1. amorphous Fe60B31Ta9: ML-r²SCAN (remark: a learned potential made the glass; the modulus is about 15% above a fully relaxed glass's) elastic modulus 205 GPa